# Learned estimates of DFT results for real and hypothetical materials (not calculations)

[ML-r²SCAN] Ti4TeS3(201) (Cmmm, no. 65): E_vac − EF = 3.50 eV
[ML-r²SCAN] CaFe2Ga(10-17) (R3, no. 146): E_vac − EF = 3.29 eV
[ML-r²SCAN] BaCo8In4(001) (I4/mmm, no. 139): E_vac − EF = 2.43 eV
[ML-r2SCAN+rVV10] Y3Sn (P42/n), (231) surface: E_vac − EF = 3.35 eV
[ML-r2SCAN+rVV10] BaHf6N8 (P2/c), (010) surface: E_vac − EF = 1.99 eV
[ML-r²SCAN] MgCu9In2(0001) (R-3m, no. 166): E_vac − EF = 4.26 eV
[ML-r2SCAN+rVV10] Y4TeSe3(0001) (P63/mmc, no. 194): E_vac − EF = 4.29 eV
[ML-r²SCAN] Ag12Sn17(211) (I-43m, no. 217): E_vac − EF = 4.33 eV